Estimates, from a fitted model

Columns: ML-estimated Debye temperature [kelvin]; ML-estimated bulk modulus B [gigapascals]; ML-estimated atomic volume [Å³]
Er2SiSb24Rh10 | 264, 100, 22.5
trigonal Sn2Mg3 [P-3m1, #164] | 275, 40, 24.9
W3Ta2 | 325, 260, 16.62
YSbRu | 290, 110, 21.2
Ga6V3Al4Te22 | 179, 27, 30.1
TaMgHf | 256, 100, 20.7
Cu2Na | 278, 65, 16.01
VAgNi2 | 325, 160, 12.85
Ga8GdNi2 | 303, 90, 16.51
cubic Pd13Mn [Fm-3c, #226] | 275, 180, 14.90
Ag13Sc | 224, 100, 17.26
RbNaPdC2 | 226, 35, 22.7
Ca0.42Ni4Sb4.3Si7.7 | 386, 100, 17.87
Ni2B2N3Se3 | 287, 40, 15.55
Sr2CuTe0.08W0.92O6 | 362, 140, 12.37
Ru4Bi2Ga3 | 268, 140, 17.11
MgGePt2 | 230, 160, 15.47
DyBaC | 177, 35, 28.5
Fe2VAs2 | 329, 110, 13.88
TiSF | 380, 58, 15.62
NiGa11Ca6 | 318, 57, 21.1
CsMn0.95Co0.05As | 174, 22, 29.2
arsenic monoxide | 219, 16, 17.43
InNiLu4 | 205, 67, 24.2
Cu4Fe2CaSr2P6 | 355, 80, 16.84
LaEuRu4 | 191, 130, 18.91
Mn3Ge7 | 383, 90, 15.29
Ni5Mg4La2 | 264, 66, 18.78
Ni2DyGe2 | 323, 120, 15.95
LaSiB2Rh2 | 384, 170, 14.48
CrLuSi | 317, 100, 17.67
Na4Sb3F19 | 231, 19, 16.62